These calculated values have been blurred a little, so none is exact

Task: estimate the approximate r2SCAN result for Ti_Zr–V_Zr pair [-4] in ZrO2 in P21/c (monoclinic).
Answer: migration energy (along [0 0 1]) 2.2 eV

Q: What does approximate HSE06 give for C on As's site next to interstitial H in zinc-blende AlAs?
A: The 0/-2 level relative to the VBM is 1.56 eV.

Q: What does approximate HSE06 give for Ti on the Hf site beside Ga replacing a Hf atom in HfZrO4 in Pc (an ordered alloy)?
A: The binding energy (positive if they attract) (Ga_Hf(-1) + Ti_Hf(-1) → Ga_Hf–Ti_Hf(-2)) is 0.49 eV.

Task: estimate the approximate HSE06 result for a vacancy on the O sublattice and substitutional Si on the Hf site on neighbouring sites in HfO2 in Pca21.
Answer: binding energy associated with Si_Hf(0) + v_O(+1) → Si_Hf–v_O(+1) 1.41 eV